Estimated by a model fitted to DFT

| compound | system | functional | migration barrier [eV] |
|---|---|---|---|
| wurtzite AlN | interstitial Cr (Cr(i)) diffusion, 1+ charge state | ML-predicted HSE06 | 2.04 |